Estimated by a model fitted to DFT

formula, symmetry, system, theory, result
monoclinic ZrO2, -, nearest-neighbour pair of Sn on the Zr sublattice and one Y atom in place of a host Zr atom, ML-estimated HSE06, binding energy (positive if they attract) (between neutral defects) 0.29 eV
rutile TiO2, -, Mn_Ti-N_O pair, ML-estimated HSE06, "complex binding energy, Mn_Ti(-1) + N_O(-1) → Mn_Ti–N_O(-2) -0.11 eV"
4H-SiC, -, first-neighbour pair formed by Te on the C sublattice and interstitial K, surrogate HSE06, association energy for Te_C(0) + K_i(+1) → Te_C–K_i(+1) 0.37 eV
2H-MoS2, P63/mmc, complex of a Sc_Mo substitution and a W atom occupying a Mo site, ML-estimated HSE06, defect-pair binding energy for Sc_Mo(-1) + W_Mo(0) → Sc_Mo–W_Mo(-1) -0.07 eV
β-Si3N4, -, Y at a Si site beside a P_Si substitution, estimated HSE06, binding energy of the complex formed via P_Si(-3) + Y_Si(-1) → P_Si–Y_Si(-4) -0.85 eV
rock-salt MgO, -, complex of the O_i defect and a single C atom replacing O at nearest-neighbour separation, ML-HSE06, binding energy evaluated at the valence band's top 0.86 eV
cubic Y2O3, Ia-3, "complex of a Hf_Y substitution and an extra, interstitial Li atom", estimated HSE06, neutral binding energy 0.47 eV
zinc-blende CdTe, -, complex of B in place of one Cd atom and a Fe atom at an interstitial site, estimated HSE06, reaction energy gain for B_Cd(+1) + Fe_i(0) → B_Cd–Fe_i(+1) 0.18 eV
InGaZnO4, P2/m, "substitutional Sr on the Ga site in the first coordination shell of one Ga atom in place of a host Zn atom, an ordered alloy", surrogate HSE06, binding energy for Ga_Zn(+1) + Sr_Ga(+1) → Ga_Zn–Sr_Ga(+2) -0.17 eV
"SiGe, ordered as zinc blende (the real alloy is random)", -, P on Si's site next to interstitial Co, ML-estimated HSE06, energy gain upon P_Si(+1) + Co_i(+1) → P_Si–Co_i(+2) -0.38 eV
monoclinic HfO2, -, "extra, interstitial carbon atom next to a lithium interstitial", ML-predicted HSE06, binding energy of the +5 complex -0.58 eV
bixbyite Sc2O3, -, nearest-neighbor pair of a sodium atom occupying a scandium site and substitutional gallium on the oxygen sublattice, estimated HSE06, binding energy (positive if they attract) (Fermi level at the conduction band's bottom) -1.48 eV
hexagonal GeO2, -, Zr on Ge's site next to interstitial Na, surrogate HSE06, charge-conserving binding energy for Zr_Ge(0) + Na_i(-1) → Zr_Ge–Na_i(-1) 0.59 eV
α-quartz SiO2, -, interstitial Be next to interstitial C, ML-HSE06, binding energy (positive if they attract) (Be_i(+1) + C_i(0) → Be_i–C_i(+1)) 4.2 eV
hexagonal GaN, -, F_N-Be_i complex, ML-estimated HSE06, binding energy (Fermi level at the valence band's top) -1.8 eV
bixbyite In2O3, -, Sb at a site normally held by In immediately neighbouring Hf occupying one In site, ML-estimated HSE06, binding energy (positive if they attract) (Hf_In(+1) + Sb_In(+2) → Hf_In–Sb_In(+3)) -0.63 eV
silicon, -, Pd occupying one Si site with interstitial Cr as its nearest neighbour, surrogate HSE06, binding energy (positive if they attract) (Pd_Si(0) + Cr_i(+1) → Pd_Si–Cr_i(+1)) 0.86 eV
diamond, -, interstitial Ni atom and an extra Ni atom between lattice sites on neighbouring sites, ML-estimated HSE06, binding energy (positive if they attract) (between neutral defects) 1.03 eV
diamond-cubic Ge, -, "Te atom occupying a Ge site next to an extra, interstitial F atom", ML-estimated HSE06, neutral-state association energy 1.54 eV
wurtzite AlN, -, interstitial Co atom in the first coordination shell of the Co_i defect, estimated HSE06, binding energy when E_F lies at the conduction band's bottom 0.58 eV
rhombohedral perovskite LaAlO3, -, substitutional tantalum on the lanthanum sublattice beside substitutional gallium on the aluminum sublattice, ML-predicted HSE06, energy released by the reaction Ga_Al(0) + Ta_La(-1) → Ga_Al–Ta_La(-1) 0.12 eV
bulk 2H-WS2, -, K_W-Sc_W pair, ML-estimated HSE06, charge-neutral pair binding energy 1.51 eV
θ-Al2O3, -, C at an O site paired with a F atom at an interstitial site, estimated HSE06, Fermi-level-dependent binding energy at the valence band's top 2.97 eV
zircon-type HfSiO4, -, substitutional Be on the Si site directly beside Mn at a site normally held by Si, surrogate HSE06, binding energy (Fermi level at the valence band's top) -0.63 eV